| formula | space group | case | method | remark | result |
|---|---|---|---|---|---|
| ZnO | P63mc | Cl on O's site | ML-r²SCAN with HSE06 band edges | further charges may be stable | charge-state transition level (+/0) referenced to the VBM 2.5 eV |
| magnesium(0001) with a calcium zirconate (001) overlayer | - | - | ML-r²SCAN+rVV10 | this method failed a lab check | W_sep 1.2 J/m² |
| CaCdGeO4 | P-1 | - | ML-DFT-r2SCAN | - | ε(0) 10 |
| orthorhombic SeY3 | Cmcm | - | ML-r²SCAN+rVV10 | - | shear modulus μ 35 GPa |
| FeZnTa glass (atomic ratio Fe:Zn:Ta = 82:12:6) | - | - | ML-DFT-r2SCAN | a learned potential made the glass; the modulus is about 15% above a fully relaxed glass's | tensile modulus 137 GPa |
| orthorhombic BaBi4I12S4Sr3 | Pna21 | - | ML-r²SCAN+rVV10 | - | formation energy from the elements -1.2 eV/atom |
| tetragonal Cu2Pt5W | I4/mmm | (101)-oriented surface | ML-DFT-r2SCAN | - | E_vac − EF 5.0 eV |
| F-43m GaP(100) on I41/amd HfSiO4(101) | - | - | ML-r²SCAN+rVV10 | this method failed a lab check | W_sep 1.2 J/m² |